Estimated by a model fitted to DFT

Formula, Method, Remark, Result
Sr3Ti2O7(001) with a ScAl3(100) overlayer, estimated r2SCAN+rVV10, this method failed a lab check: work of separation, interface separation energy 1.92 J/m^2
LiNbO2(0001) with a Nb5N6(0001) overlayer, estimated r2SCAN+rVV10, this method failed a lab check: work of separation, interface separation energy 3.05 J/m^2
CuRhO2(01-12) with a SrS(100) overlayer, estimated r2SCAN+rVV10, -, interface separation energy 1.14 J/m^2
R-3c Al2O3(01-12) on Fm-3m K2S(110), estimated r2SCAN+rVV10, -, interface separation energy 0.64 J/m^2
BaCO3(101) with a Ru(10-11) overlayer, estimated r2SCAN+rVV10, this method failed a lab check: work of separation, interface separation energy 0.77 J/m^2
Zr(0001) with a monoclinic MoO2(10-1) overlayer, estimated r2SCAN+rVV10, -, interface separation energy 3.86 J/m^2
Ge(110) with a LaCuOS(001) overlayer, estimated r2SCAN+rVV10, -, interface separation energy 1.47 J/m^2
NbP(101) with a Cr2AlC(0001) overlayer, estimated r2SCAN+rVV10, -, interface separation energy 4.76 J/m^2
Ni3P(110) with a TbTe(100) overlayer, estimated r2SCAN+rVV10, -, interface separation energy 1.8 J/m^2
Rh(001)/BN(0001) (layered boron nitride type), estimated r2SCAN+rVV10, this method failed its lab check, work of interfacial separation per unit area 0.69 J/m^2
Nb4AlC3(0001) with a CuAl2(211) overlayer, estimated r2SCAN+rVV10, -, interface separation energy 3.89 J/m^2
NdGa2(0001) with a RuO2(110) overlayer, estimated r2SCAN+rVV10, -, interface separation energy 4.6 J/m^2
In(001) with a TbHg(100) overlayer, estimated r2SCAN+rVV10, -, interface separation energy 2.25 J/m^2
SnS2(0001) with a Ca2PI(0001) overlayer, estimated r2SCAN+rVV10, -, interface separation energy 0.16 J/m^2
CuTe(001) with a CuAu(001) overlayer, estimated r2SCAN+rVV10, -, interface separation energy 1.43 J/m^2
SrSnO3(001) with a LaPt2(110) overlayer, estimated r2SCAN+rVV10, this method failed a lab check: work of separation, interface separation energy 2.53 J/m^2
Pm-3m TiTc(110) on Fd-3m LiGa(110), estimated r2SCAN+rVV10, -, interface separation energy 3.28 J/m^2
hexagonal GaN(10-10) with a SiSe2(110) overlayer, estimated r2SCAN+rVV10, -, interface separation energy 0.4 J/m^2
perovskite CaSnO3(100) with a Nb4AlC3(0001) overlayer, estimated r2SCAN+rVV10, this method failed a lab check: work of separation, interface separation energy 3.38 J/m^2
P3121 GaPO4(10-12) on P63/mmc AgCoO2(0001), estimated r2SCAN+rVV10, -, interface separation energy 1.39 J/m^2
Cu(001)/fluorite-structured ThO2(111), estimated r2SCAN+rVV10, this method failed a lab check: a work of adhesion's change between two substrates, work of interfacial separation per unit area 1 J/m^2
LaMg(100) with a bcc W(110) overlayer, estimated r2SCAN+rVV10, -, interface separation energy 2.73 J/m^2
Sr(001)/wurtzite-structured ZnO(10−10), estimated r2SCAN+rVV10, this method failed a lab check: a work of adhesion's change between two substrates, work of interfacial separation per unit area 1.42 J/m^2
I4/mcm Mo2B(001) on Pm-3m NbIr3(100), estimated r2SCAN+rVV10, -, interface separation energy 6.58 J/m^2
Pnma LaScO3(001) on Pnnm RuAs2(010), estimated r2SCAN+rVV10, -, interface separation energy 0.99 J/m^2
cubic C(100) with an InGaSb2(100) [zincblende (110)] overlayer, estimated r2SCAN+rVV10, -, interface separation energy 3.47 J/m^2
Fm-3m ScSb(100) on R-3m Cs2O(0001), estimated r2SCAN+rVV10, this method failed a lab check: work of separation, interface separation energy 0.47 J/m^2
YCuS2(100) with an ε-GaSe(0001) overlayer, estimated r2SCAN+rVV10, -, interface separation energy 0.26 J/m^2
SrSb2O6(10-11) with a ScAlN2(100) [wurtzite (11-20)] overlayer, estimated r2SCAN+rVV10, -, interface separation energy 1.61 J/m^2
CaWO4(001) with a TiSi(110) overlayer, estimated r2SCAN+rVV10, this method failed a lab check: work of separation, interface separation energy 0.82 J/m^2
Al2TiO5(011) with a Co2Si(100) overlayer, estimated r2SCAN+rVV10, this method failed a lab check: work of separation, interface separation energy 1.43 J/m^2
BaSe3(100) with a B(10-11) overlayer, estimated r2SCAN+rVV10, -, interface separation energy 1.97 J/m^2